These calculated values have been blurred a little, so none is exact.

The table lists the approximate DFT (r2SCAN) max. E_TS over solute jumps for diffusion of niobium-site platinum via niobium vacancies in Nb as 1.3 eV.
The max. E_TS over solute jumps that approximate DFT (r2SCAN) assigns to diffusion of titanium-site silicon via titanium vacancies in N1 Ti1 (remark: The lowest form has the vacancy as far from the guest as the definition allows, so they may repel, and be kept together only by the definition) is about 1.3 eV.
For the max. E_TS over solute jumps of Cl migration by the vacancy mechanism in SrTiO3 (I4/mcm, tetragonal, on O's site, paired with a vacancy of O, charge +3) (remark: The guest and the vacancy have formal charges of one sign, so they may repel, and be kept together only by the definition), approximate DFT (r2SCAN) yields about 0.87 eV.
Approximate DFT (r2SCAN) | diffusion of zirconium-site yttrium via zirconium vacancies in O2 Zr1 (P21/c, monoclinic, -5 charge state) (remark: The guest and the vacancy have formal charges of one sign, so they may repel, and be kept together only by the definition) | max. E_TS over solute jumps | 2.03 eV
The max. E_TS over solute jumps obtained with approximate hybrid DFT (HSE06) for In migration by the vacancy mechanism in CdTe (F-43m, zinc-blende, on Cd's site, paired with a vacancy of Cd, charge -1) is about 1.5 eV.
Here the max. E_TS over solute jumps for Be migration by the vacancy mechanism in AlAs (F-43m, zinc-blende, on Al's site, paired with a vacancy of Al, charge -4) (remark: The guest and the vacancy have formal charges of one sign, so they may repel, and be kept together only by the definition) is given by approximate DFT (r2SCAN) as 1.99 eV.
Going by approximate DFT (r2SCAN), the max. E_TS over solute jumps for diffusion of indium-site titanium via indium vacancies in In1 P1 (-2 charge state) should be 1.3 eV.
For reference, the approximate DFT (r2SCAN) max. E_TS over solute jumps for diffusion of cobalt-site zinc via cobalt vacancies in Co1 Si2 (Fm-3m, fluorite-type) is about 1.9 eV.
When diffusion of gallium-site zinc via gallium vacancies in As1 Ga1 (-4 charge state) (remark: The guest and the vacancy have formal charges of one sign, so they may repel, and be kept together only by the definition) is treated with approximate DFT (r2SCAN), the max. E_TS over solute jumps is about 1.5 eV.
The approximate hybrid DFT (HSE06) max. E_TS over solute jumps for C migration by the vacancy mechanism in SrTiO3 (I4/mcm, tetragonal, on O's site, paired with a vacancy of O, charge 0) is about 2.22 eV.
The short answer is that the approximate hybrid DFT (HSE06) max. E_TS over solute jumps for diffusion of zinc-site beryllium via zinc vacancies in Se1 Zn1 (-2 charge state) is 1.66 eV.
In approximate DFT (r2SCAN), the max. E_TS over solute jumps associated with diffusion of aluminum-site zinc via aluminum vacancies in Al2 O3 (R-3c, corundum, -4 charge state) (remark: The guest and the vacancy have formal charges of one sign, so they may repel, and be kept together only by the definition) is 1.67 eV.
Turning to diffusion of aluminum-site iron via aluminum vacancies in Al1 As1 (-3 charge state, unpaired electrons: 5), the approximate hybrid DFT (HSE06) max. E_TS over solute jumps amounts to about 0.6 eV.
With the approximate hybrid DFT (HSE06) functional, the max. E_TS over solute jumps for Cl migration by the vacancy mechanism in SnO2 (P42/mnm, rutile, on O's site, paired with a vacancy of O, charge +3) works out to about 1.49 eV.
The approximate DFT (r2SCAN) functional places the max. E_TS over solute jumps for diffusion of niobium-site silicon via niobium vacancies in Nb at 1.19 eV.
With exchange and correlation described by approximate DFT (r2SCAN), the max. E_TS over solute jumps for diffusion of tantalum-site copper via tantalum vacancies in N1 Ta1 (P-6m2, WC-type) (remark: 2 of the search's elastic bands or relaxations gave no result, which could hide a lower path) is 1.2 eV.
Applied to diffusion of zirconium-site yttrium via zirconium vacancies in O2 Zr1 (P21/c, monoclinic, -5 charge state) (remark: The guest and the vacancy have formal charges of one sign, so they may repel, and be kept together only by the definition), approximate hybrid DFT (HSE06) gives the max. E_TS over solute jumps as 2.70 eV.
For diffusion of aluminum-site zirconium via aluminum vacancies in Al1 N1 (-2 charge state), the max. E_TS over solute jumps at the approximate hybrid DFT (HSE06) level of theory is 0.77 eV.
